These calculated values have been blurred a little, so none is exact

Crystal	Space group	Case	Theory	Remark	Result
zinc-blende GaSb	F-43m	Ga at a Sb site paired with a missing Sb atom	approximate HSE06	Ga_Sb–v_Sb can rearrange into a lower defect; v_Sb can rearrange into a lower defect	binding energy (positive if they attract) (Ga_Sb(-2) + v_Sb(+1) → Ga_Sb–v_Sb(-1)) 0.91 eV
La2O3	-	Ga_i [+3], hexagonal	approximate r2SCAN	The lowest form's or the saddle's largest moves, in the smaller cell and then in HSE06, add up to over 0.8 Å, so HSE06's value is less sure	hopping barrier for long-range diffusion (within the (0 0 1) plane) 0.71 eV
wurtzite AlN	P63mc	S on N's site next to Zn on Al's site	approximate HSE06	-	+1/0 thermodynamic level (from VBM) 0.72 eV
ZnTe	F-43m	interstitial Mo in charge state 0, zinc-blende	approximate HSE06	The search reached its limit of time before it had tried every likely hop, so a lower path is likelier than usual; At the highest saddle the closed shell isn't the lowest electronic state; If the spin changes on the way, to 4 unpaired electrons, the barrier in r2SCAN could be as low as 0.58 eV; If the spin changes on the way, to 4 unpaired electrons, the barrier in HSE06 could be as low as 0.59 eV; If the spin changes on the way, to 2 unpaired electrons, the barrier in r2SCAN in the smaller cell could be as low as 1.16 eV	activation energy for migration (in all three dimensions) 1.13 eV
wurtzite BeO	-	nearest-neighbour configuration of a single Li atom replacing Be and a single Li atom replacing Be	approximate HSE06	-	stabilization energy of the pair in Li_Be(-1) + Li_Be(-1) → Li_Be–Li_Be(-2) -0.72 eV
polar orthorhombic HfO2	-	Mg on Hf's site next to Ta on Hf's site	approximate HSE06	-	fixed-charge binding energy for Mg_Hf(-2) + Ta_Hf(+1) → Mg_Hf–Ta_Hf(-1) 0.26 eV
α-quartz SiO2	-	C on Si's site next to interstitial Cu	approximate HSE06	C_Si–Cu_i can rearrange into a lower defect	binding energy for C_Si(0) + Cu_i(0) → C_Si–Cu_i(0) 1.89 eV
Y2O3	Ia-3	H atom at an interstitial site in the +1 charge state, bixbyite	approximate r2SCAN	-	diffusion barrier (in all three dimensions) 0.92 eV
zinc-blende GaP	-	-4 state of Ca substituting Ga and migrating via a Ga vacancy	approximate r2SCAN	The guest and the vacancy have formal charges of one sign, so they may repel, and be kept together only by the definition; The r2SCAN search in 216 sites also met a path whose top is at only about 1.9 eV	activation energy for migration (in all three dimensions) 1.82 eV
β-Ga2O3	-	nearest-neighbor pair of substitutional Si on the Ga sublattice and C at an O site	approximate HSE06	C_O–Si_Ga(+5) may not be converged; C_O(+5) may not be converged	pair binding energy for a Fermi level at the host's own trapped hole's level -1.42 eV
wurtzite GaN	-	Li_Ga-P_N pair	approximate HSE06	Li_Ga–P_N can rearrange into a lower defect	binding energy with the Fermi level at the conduction band's bottom 0.15 eV
LaAlO3	R-3c	Cl migration by the vacancy mechanism, rhombohedral, on O's site, paired with a vacancy of O, charge +3	approximate r2SCAN	The guest and the vacancy have formal charges of one sign, so they may repel, and be kept together only by the definition	kinetic barrier to long-range diffusion (in all three dimensions) 0.44 eV
diamond cubic Si	Fd-3m	Sn on the Si sublattice paired with one Cr atom in an interstitial position at nearest-neighbour distance	approximate HSE06	-	neutral-state association energy 0.12 eV
InGaZnO4	P2/m	substitutional Al on the Ga site with a vacancy left by a missing Ga atom as its nearest neighbour, an ordered alloy	approximate HSE06	Al_Ga–v_Ga can rearrange into a lower defect; v_Ga can rearrange into a lower defect	binding energy (positive if they attract) (Fermi level at the conduction band's bottom) 0.13 eV
quartz-type GeO2	-	O vacancy beside Al on the Ge site	approximate HSE06	-	binding energy (positive if they attract) (Al_Ge(-1) + v_O(0) → Al_Ge–v_O(-1)) -0.23 eV
zinc-blende SiGe	-	interstitial F next to interstitial O, an ordered alloy	approximate HSE06	-	E(+1/-1) − E_VBM 0.32 eV
baddeleyite (ZrO2)	-	C on O's site next to Ca on Zr's site	approximate HSE06	-	thermodynamic -2/-4 level above the valence band 3.98 eV
zinc-blende InP	-	zinc in place of one indium atom next to interstitial hydrogen	approximate HSE06	-	E_B (neutral) 2.49 eV
α-Ge	-	interstitial F next to interstitial O	approximate HSE06	-	transition level above valence band (+1/-1) -0.33 eV
tungstenite (WS2)	P63/mmc	C in place of one S atom paired with a vacancy on the W site	approximate HSE06	-	binding energy, neutral complex from neutral partners 2.03 eV
c-BN	-	C on B's site next to a vacancy of N	approximate HSE06	C_B–v_N can rearrange into a lower defect; v_N can rearrange into a lower defect	binding energy of the complex formed via C_B(+1) + v_N(+1) → C_B–v_N(+2) -0.38 eV
anatase TiO2	I41/amd	Al_Ti-H_i pair	approximate HSE06	-	Fermi-level-dependent binding energy at mid-gap 0.07 eV
Ir	Fm-3m	C_i, fcc	approximate r2SCAN	-	kinetic barrier to long-range diffusion (in all three dimensions) 1.57 eV
c-BAs	-	C on As's site next to a vacancy of B	approximate HSE06	-	energy gain upon C_As(-1) + v_B(-1) → C_As–v_B(-2) -0.08 eV